Predictions of a model fitted to DFT for real and hypothetical materials:

formula  method  remark  result
amorphous Ga62Ge7Si31 (at.%)  ML-r²SCAN+D3  a learned potential made the glass  estimated bandgap energy with band tails omitted 1.70 eV
amorphous Si0.82Sr0.15Al0.03O1.12N0.48  ML-HSE06  a learned potential made the glass  estimated band gap including tail states 4.44 eV
amorphous Si16As30Sb26S28 (at.%)  ML-r²SCAN+D3  a learned potential made the glass  estimated bandgap energy with band tails omitted 1.44 eV
amorphous Ge37As18Sb8S37 (at.%)  ML-r²SCAN+D3  a learned potential made the glass  estimated bandgap energy with band tails omitted 1.39 eV
amorphous Si43Y39Al18 oxynitride with 20% N  ML-r²SCAN  a learned potential made the glass  estimated band gap including tail states 3.70 eV
amorphous Ga10Ge13S77 (at.%)  ML-HSE06  a learned potential made the glass  estimated bandgap energy with band tails omitted 2.70 eV
amorphous SiO2–La2O3–Al2O3–Y2O3 (62.1 mol% SiO2, 20.7 mol% La2O3, 9.7 mol% Al2O3, 7.6 mol% Y2O3)  ML-r²SCAN  a learned potential made the glass  estimated band gap including tail states 4.52 eV
amorphous As92Ti8 oxynitride with 28% N  ML-r²SCAN  a learned potential made the glass  estimated band gap including tail states 2.15 eV
amorphous Si16As11Te73 (at.%)  ML-HSE06  a learned potential made the glass  estimated bandgap energy with band tails omitted 1.45 eV
amorphous As22Se78 (at.%)  ML-r²SCAN+D3  a learned potential made the glass  estimated bandgap energy with band tails omitted 1.60 eV
amorphous Ge15Si24As14Te42Se5 (at.%)  ML-HSE06  a learned potential made the glass  estimated bandgap energy with band tails omitted 1.58 eV
amorphous As33Sb9S58 (at.%)  ML-r²SCAN+D3  a learned potential made the glass  estimated bandgap energy with band tails omitted 1.99 eV
amorphous La69Y24Sc7 oxide  ML-HSE06  a learned potential made the glass  estimated band gap including tail states 4.68 eV
amorphous Ga5Ge23As17S55 (at.%)  ML-r²SCAN+D3  a learned potential made the glass  estimated bandgap energy with band tails omitted 1.94 eV
amorphous Ge22Se58S20  ML-r²SCAN+D3  a learned potential made the glass  estimated bandgap energy with band tails omitted 1.92 eV
amorphous SiO2–Al2O3–TiO2–SrO (47.9 mol% SiO2, 19.8 mol% Al2O3, 16.8 mol% TiO2, 15.6 mol% SrO)  ML-r²SCAN  a learned potential made the glass  estimated band gap including tail states 3.38 eV
amorphous Si0.97Y0.03O1.1N0.59  ML-r²SCAN  a learned potential made the glass  estimated band gap including tail states 3.55 eV
amorphous Ge23Si30Sb14Se7S26 (at.%)  ML-r²SCAN+D3  a learned potential made the glass  estimated bandgap energy with band tails omitted 1.42 eV
amorphous Si84Sc10Y6 oxide  ML-r²SCAN  a learned potential made the glass  estimated band gap including tail states 4.71 eV
amorphous Al35Si34Sc19Ti12 oxynitride with 25% N  ML-HSE06  a learned potential made the glass  estimated band gap including tail states 3.59 eV
amorphous Ti0.51Si0.34Sc0.15O0.98N0.63  ML-r²SCAN  a learned potential made the glass  estimated band gap including tail states 2.05 eV
amorphous Si48Y37Sr15 oxynitride with 30% N  ML-HSE06  a learned potential made the glass  estimated band gap including tail states 4.22 eV
amorphous Ga22As47Sb4Se27 (at.%)  ML-HSE06  a learned potential made the glass  estimated bandgap energy with band tails omitted 1.84 eV
amorphous SiO2–Ta2O5–Al2O3 (75 mol% SiO2, 13.1 mol% Ta2O5, 11.9 mol% Al2O3)  ML-r²SCAN  a learned potential made the glass  estimated band gap including tail states 3.80 eV